All values below are estimates from a machine-learned model of what the named method would give, not calculations or measurements. Some random noise has been added.

Here the defect binding energy (pair and separate parts all uncharged, positive means bound) for interstitial Al paired with B occupying one Ge site at nearest-neighbour distance in Ge is given by ML-HSE06 as 1.2 eV.
The ML-HSE06 pair binding energy (neutral charge states, negative if unbound) for SiGe, ordered as zinc blende (the real alloy is random) containing substitutional La on the Si site and Re occupying one Si site as nearest neighbours is about 0.9 eV.
Property: binding energy (drop in energy from two distant neutral defects to one neutral pair); system: one Zn atom in place of a host Ge atom with Nb at an interstitial site as its nearest neighbour in germanium; ML-HSE06 value: 1.7 eV.
Here the total neutral-cluster binding energy for a cluster of two Sb and two C substituted next to a vacancy in silicon is given by ML-HSE06 as 4.41 eV.
According to ML-HSE06, the pairing energy (isolated neutral defects minus neutral pair, positive if bound) for SiGe, ordered as zinc blende (the real alloy is random) with the Ag-on-Ge substitution sitting right next to O on the Si sublattice equals 2.0 eV.
ML-HSE06 predicts the binding energy (separated minus paired, all defects neutral) for Si on the Ge sublattice with Cl at a site normally held by Ge as its nearest neighbour in Ge to be 0.45 eV.
Our ML-HSE06 estimate of the pair binding energy (neutral charge states, negative if unbound) for Co occupying one Si site and a single Sr atom replacing Ge in adjacent positions in the SiGe lattice is about 1.80 eV.
Method: ML-HSE06; property: binding energy (neutral pair relative to its separate neutral parts, positive if bound); structure: a substitutional Cd atom directly beside a monovacancy in silicon; value: about 2.7 eV.
